Surrogate-model predictions

Task: estimate the ML-r2SCAN+rVV10 result for YGe(001)/Zr(10-10).
Answer: work of separation 2.8 J/m²